Estimates only: a machine-learned model predicted what each named method would give, and no value below is a calculation or measurement. Some random noise has been added.

For the interface between Tl(0001) and PtCoO2(11-20) (delafossite structure) containing 1/2 ML of B (remark: not checked against measurements), the ML-estimated r2SCAN relaxed adhesion energy (work per area to split the interface, minimized over which surface keeps the impurity) is 0.64 J/m2.
The entry for Mn occupying one Zn site adjacent to a vacancy on the S sublattice in ZnS records the ML-estimated HSE06 binding energy (separated minus paired, all defects neutral) as 1.0 eV.
Here the interface segregation energy (referenced to the dopant inside the semiconductor, negative if the best interface site attracts it) for N occupying one Ge site at the interface of Zr3Si2 (U3Si2 type) on Ge(111) (remark: an idealized interface) is given by ML-estimated r2SCAN as -4.2 eV.
If you need the interfacial segregation energy for a single Au interstitial at the interface of Si(001) with an overlayer of amorphous TiO2 (remark: an idealized interface; a learned potential made the glass), ML-estimated r2SCAN gives -1.65 eV.
